Surrogate-model predictions

Compound & Space group & System & Method & Remark & Result \\
\hline
monoclinic HfO2 & P21/c & Ni_Hf substitution beside In in place of one Hf atom & surrogate HSE06 & - & binding energy (attraction positive) for In_Hf(-1) + Ni_Hf(0) → In_Hf–Ni_Hf(-1) 0.24 eV \\
zircon, ZrSiO4 & - & nearest-neighbor pair of niobium in place of one zirconium atom and substitutional cadmium on the silicon sublattice & ML-predicted HSE06 & shallow levels aren't counted & 0/-1 level, VBM-referenced 1.41 eV \\
wurtzite AlN & P63mc & Cl replacing a N atom paired with substitutional Fe on the Al sublattice & ML-predicted HSE06 & shallow levels aren't counted & 0/-1 transition level relative to the CBM (downward) 0.33 eV \\
WSe2 & P63/mmc & interstitial Fe atom in the 0 charge state, bulk 2H & surrogate r2SCAN & - & hopping barrier for long-range diffusion 0.84 eV \\
zinc-blende InP & F-43m & substitutional Sn on the In sublattice next to interstitial Cr & surrogate HSE06 & - & pair binding energy for a Fermi level at the valence band's top -0.69 eV \\
zinc-blende SiGe & F-43m & nearest-neighbour pair of As at a site normally held by Ge and Ga occupying one Ge site, an ordered alloy & surrogate HSE06 & - & binding energy when E_F lies at mid-gap 0.34 eV \\
zinc-blende ZnSe & - & complex of the Zn vacancy and a single Fe interstitial at nearest-neighbour separation & ML-HSE06 & - & fixed-charge binding energy (q = -1) 1.46 eV \\
monoclinic ZrO2 & - & Nb on Zr's site next to W on Zr's site & ML-estimated HSE06 & - & binding energy (positive if they attract) (Fermi level at the host's own trapped hole's level) -0.14 eV \\